compound  symmetry  system  method  remark  result
Fe5O15Sr6  P1  -  ML-r²SCAN+U and HSE06  -  static relative permittivity 22.7
Pb(111) on CaTiO3(100) (orthorhombic perovskite structure)  -  -  ML-r²SCAN+rVV10 with HSE06 band edges  -  Schottky barrier to the conduction band 0.23 eV
Pnnm CaCl2(110) on I4/mmm Na2HgO2(001), fit 3  -  -  ML-r²SCAN+rVV10 with HSE06 band edges  -  ΔEv (film relative to the substrate) -3.83 eV
interface between PtSi and BAs(001)  -  -  ML-r²SCAN with HSE06 band edges  this method failed a lab check  Schottky barrier to the conduction band 1.41 eV
bcc molybdenum  -  dilute Os impurity  ML-r²SCAN  -  solution energy relative to the elemental solute 0.44 eV
interface between TiZn3 and GaN(000-1)  -  -  ML-r²SCAN  -  interfacial energy σ 0.33 J/m2
Hg6SeTl2  Fmmm  -  ML-r²SCAN  -  bulk elastic modulus 22.9 GPa
Ba3Co2Bi9Rh12O46  P4/mmm  -  ML-r²SCAN  -  enthalpy of formation -1.21 eV/atom
Ag2Cl15RbSi3  P2  -  ML-HSE06  -  ion-clamped dielectric constant 2.73
O9Sr3Ta2V  P-3m1  -  ML-HSE06  -  estimated band gap 1.32 eV
H6K2S6Sn  R-3  -  ML-r²SCAN+rVV10  -  estimated band gap 2.48 eV
Sr2CaO2Br2  I4/mmm  -  ML-r²SCAN  -  estimated band gap 4.00 eV